Surrogate-model predictions

Compound	Method	Remark	Work of interfacial separation [J m⁻²]
A15 Cr3Si(110) on cubic SnF3(110)	ML-r²SCAN+rVV10	this method failed a lab check: work of separation	2.8
α-Th(100) on B2 TlCl(110)	ML-r²SCAN+rVV10	this method failed a lab check: work of separation	1.1
tetragonal TiGa3(101) on hexagonal Sc2O2S(0001)	ML-r²SCAN+rVV10	this method failed a lab check: work of separation	0.7
P6/mmm BaAg5(11-21) on P4/nmm InBi(102)	ML-r²SCAN+rVV10	-	1.1
ζ-Fe2N-type W2C(101) on body-centered cubic Li(110)	ML-r²SCAN+rVV10	-	2.7
Cmcm ZrSi2(001) on I4/mcm CuAl2(101)	ML-r²SCAN+rVV10	-	2.2
rhombohedral Y2C(0001) on tetragonal CsAgO(110)	ML-r²SCAN+rVV10	this method failed a lab check: work of separation	2.6
Pm-3m YbPd(111) on P63mc CdBr2(0001)	ML-r²SCAN+rVV10	this method failed a lab check: work of separation	0.6